# Approximate values from a learned model for real and hypothetical materials

Compound, Space group, Theory, Shear modulus [GPa]
Zn6Cd3SiS10, Fdd2, ML-r2SCAN meta-GGA, 26.6
CeTa2VO8, C2/m, ML-r2SCAN+U, 72
GdCdTiSbO7, Imma, ML-r2SCAN meta-GGA, 96
ThCu3, Pmmn, ML-r2SCAN meta-GGA, 27.1
Ba3V2S8, R-3m, ML-r2SCAN+U, 18.0
HfNiRhAu, Pmmm, ML-r2SCAN meta-GGA, 98
Ca2Ru4IrB4, Fmmm, ML-r2SCAN meta-GGA, 73
Mo2O3(PO4)2, C2, ML-r2SCAN+rVV10, 37.2